Li₃Ta₃TeO₁₂ in P1 / ML-r2SCAN / electronic permittivity by r2SCAN: 4.52
CaF₂(111) covered by HfTe₅(010) / ML-r2SCAN+rVV10 with HSE06 band edges (remark: this method failed a lab check) / electron barrier: 4.39 eV
GdSc₃O₆ in P2₁/c / ML-r2SCAN / predicted band gap: 4.23 eV
amorphous zinc silicon gallium oxide (Zn₀.₄₄Si₀.₄₁Ga₀.₁₅O₁.₄₈₅) / ML-r2SCAN with HSE06's shift (remark: a learned potential made the glass; this method failed a lab check) / predicted Tauc gap: 3.96 eV